Formula  Space group  Theory  Orientation-averaged linear expansion coefficient α(300 K) [×10⁻⁶ K⁻¹]
Nb5Ge3  I4/mcm  ML-r2SCAN  7.5
niobium monotelluride  P6_3/mmc  ML-r2SCAN  11.2